Formula, Space group, System, Method, Remark, Result
R-3m PdCoO2(0001) on Cmcm MgTi2O5(001), -, -, ML-r2SCAN+rVV10 with HSE06 band edges, this method failed a lab check, Φ_Bn 0.83 eV
Ca₃Hf₄U₂Bi₃N₁₂, Pmmm, -, ML-HSE06, -, estimated band-gap energy 0.00 eV
K₃V₄O₁₀(FeO₃), P3, -, "ML-HSE06, on the structure from HSEsol", -, high-frequency dielectric constant (HSE06) 3.47
TiTa₂O₇, C2/m, -, ML-r2SCAN+U, -, m_h* 3.4 mₑ
Al₂SnO₅, Pnma, oxygen vacancy, ML-r2SCAN with HSE06 band edges, further charges may be stable, (+/0) level relative to the valence band maximum 2.81 eV
Be₃CoNi₆Ge₂Rh, P2₁/c, -, ML-r2SCAN, -, bulk resistivity at room temperature 19.2 uOhm cm
ErAs/Si(100) Schottky contact, -, -, ML-r2SCAN with HSE06 band edges, this method failed a lab check; 4f levels left out, Φ_Bn 0.31 eV
Sr₂Pt₄Au₃As, P-4m2, -, ML-r2SCAN, -, plasma frequency ω_p 3.43 eV
"Ti₃Pt/a-HfO₂, interfacial oxygen 7 nm⁻²", -, -, ML-r2SCAN, a learned potential made the glass; this method failed a lab check, effective work function 3.72 eV
monolayer TiS3 on PtTe, -, -, ML-r2SCAN+rVV10, -, unrelaxed separation energy per unit area 0.34 J/m2
RbNaMnBr₆, P-31c, -, ML-HSE06, -, estimated band-gap energy 1.25 eV
bilayer Pt2KSe3, -, -, ML-r2SCAN+rVV10, this method failed a lab check, W_sep 0.379 J/m2
a-Si₀.₉₃Ba₀.₀₇OxNy (N/(N+O) = 0.71), -, -, ML-r2SCAN+rVV10, a learned potential made the glass, energy of formation -1.58 eV/atom
Nb₂Ru₅AlGe₂, P4/mbm, -, ML-r2SCAN, -, ΔH_f -0.46 eV/atom
a-Al₀.₉₂Hf₀.₀₈O₁.₅₄, -, -, ML-r2SCAN, a learned potential made the glass, static relative permittivity ε_r 9.4
Ti4SnAsSe2, P2/m, -, ML-r2SCAN+rVV10, -, ΔH_f -0.98 eV/atom
Zn4Se3S, P-43m, interstitial Se, ML-r2SCAN with HSE06 band edges, further charges may be stable, (+/0) level relative to the valence band maximum 0.48 eV
Mg₅InGa₄Ir₆Pt₂, P4/mmm, -, ML-r2SCAN, -, plasma frequency ω_p 4.67 eV
"In₀.₇₅Al₀.₂₅As₀.₂₅P₀.₇₅/Al₀.₂₅Ga₀.₇₅As₀.₀₆₂₅Sb₀.₉₃₇₅ heterojunction, pseudomorphic on AlP(001)", -, -, ML-HSE06 with spin–orbit coupling, this method failed a lab check, valence band discontinuity ΔE_v (positive if higher in In₀.₇₅Al₀.₂₅As₀.₂₅P₀.₇₅) -1.33 eV
"PbTiO₃/SrZrO₃ heterojunction, pseudomorphic on SrTiO₃(001)", -, -, an ML model of a dielectric-dependent hybrid with spin–orbit coupling, this method failed a lab check, valence band discontinuity ΔE_v (positive if higher in PbTiO₃) 1.55 eV
orthorhombic MoO₃(100) on a monoclinic Zn₂V₂O₇(110) substrate, -, -, ML-r2SCAN+rVV10, this method failed a lab check, ideal work of separation 0.30 J/m2
CaCuAlGe₂, I-4m2, "neutral germanium vacancy, Ge-rich", ML-r2SCAN, -, formation energy 0.55 eV
Mn₂V₄Bi₂BO₁₂, P1, -, ML-r2SCAN+U, -, m_h* 8.4 mₑ
SrCa3In8Ag6Hg2, I4/mmm, -, ML-r2SCAN+rVV10, -, ΔH_f -0.34 eV/atom